Machine-learning estimates for materials that may not exist (not first-principles results):

InₓAl₁₋ₓAs (x = 0.5)/InₓAl₁₋ₓAs (x = 0.625) heterostructure, coherently strained to (110)-oriented GaAs / ML-HSE06 + SOC (remark: this method failed a lab check) / VBO (In₀.₅Al₀.₅As relative to In₀.₆₂₅Al₀.₃₇₅As): -0.14 eV
N₃O₆P₄Rb [P6/mmm] / ML-r2SCAN / effective hole mass: 2.02 m_e
SnC₂NH₈I₂Br [P1] / ML-r2SCAN / bulk elastic modulus: 8.8 GPa
Co₉Fe₇Pt₁₄ [Pnnm] / ML-r²SCAN+rVV10 / modulus of rigidity (G): 93 GPa
film of PtGe₂(110) on Zn₂SnO₄(010) [spinel (110)] / ML-r²SCAN+rVV10 (remark: this method failed a lab check) / work of separation (WoS): 1.79 J m-2
Li₂PbSSe₃Sn [Cm] / ML-r²SCAN+rVV10 / electron band mass: 0.42 m_e
Bi₂Mg₂O₃Se₂ [I4/mmm], (105) surface / ML-r2SCAN / VBM depth below vacuum: 4.85 eV
GaK₆Na₃Sb₄ [P6₃/mmc], barium substituting for sodium, in the growth environment that most promotes this defect / ML-r²SCAN+rVV10 with HSE06 band edges (remark: further charges may be stable) / formation energy for E_F in the middle of the band gap: 0.47 eV
Hf₂Te₁₁ [C2/m], (201̄) surface / ML-r2SCAN / E_vac − E_F: 4.76 eV
InGa3As3P [Pmn21], interstitial O / an ML model of the study of a defect (r²SCAN+rVV10, against HSE06's band edges) (remark: further charges may be stable) / defect formation energy at mid-gap under the most favorable growth conditions: 1.79 eV
B₂Ti [P6/mmm] / ML-PBEsol / intrinsic resistivity at 300 K: 5.9 μΩ cm
BiNi₃O₆ [Pnma] / ML-HSE06 / predicted band gap: 0.17 eV
film of PtAs₂(100) on MgGeP₂(001), coincidence cell 2 / ML-r²SCAN+rVV10 (remark: this method failed a lab check) / work of separation (WoS): 1.73 J m-2
Mg₂O₆VZr [P2₁/c] / ML-r²SCAN+U (remark: without LO-TO splitting) / highest phonon wavenumber at q = 0 (without LO–TO splitting): 777 cm^-1
monolayer WS₂ supported on Hf(0001) / ML-r²SCAN+rVV10 / W_ad (unrelaxed): 2.57 J m-2
film of MoC(101̄0) on Ag(111) / ML-r²SCAN+rVV10 (remark: this method failed a lab check) / work of separation (WoS): 2.43 J m-2